Surrogate-model predictions

zinc-blende SiGe (F-43m), gold-for-germanium substitution paired with an arsenic-for-germanium substitution, long-range-ordered alloy by ML-HSE06 -> binding energy (positive if they attract) (As_Ge(+1) + Au_Ge(0) → As_Ge–Au_Ge(+1)) 0.19 eV